Learned estimates of DFT results for known or invented materials (not first-principles results).

Within ML-r²SCAN+rVV10, Pb(001) deposited on NaTaO3(010) (orthorhombic perovskite structure) (remark: this method failed a lab check) is found to have a work of separation of 0.3 J/m².

Be(0001) on Mo-ended Mo2B(001) (CuAl2 structure) was studied in ML-r²SCAN+rVV10 (remark: this method failed a lab check), where its work of separation equals 4.5 J/m².

Within ML-r²SCAN+rVV10, CuZn(110) on BaF2(110) (fluorite structure) (remark: this method failed a lab check) is found to have a work of separation of 0.4 J/m².

Tl(0001) deposited on Al2SiO5(101) (andalusite structure) was studied in ML-r²SCAN+rVV10 (remark: this method failed a lab check), where its work of separation equals 0.4 J/m².

Sr(111) deposited on MoN(0001) (δ-MoN structure) was studied in ML-r²SCAN+rVV10 (remark: this method failed a lab check), where its work of separation equals 2.6 J/m².

CuAu(101) on NbN(110) (rock salt structure) was studied in ML-r²SCAN+rVV10 (remark: this method failed a lab check), where its work of separation equals 2.6 J/m².

CuPd(110) on SiO2(101) (α-cristobalite structure) was studied in ML-r²SCAN+rVV10 (remark: this method failed a lab check), where its work of separation equals 0.4 J/m².

Cr(110) on WSi-ended W5Si3(110) (W5Si3 structure) was studied in ML-r²SCAN+rVV10 (remark: this method failed a lab check), where its work of separation equals 4.5 J/m².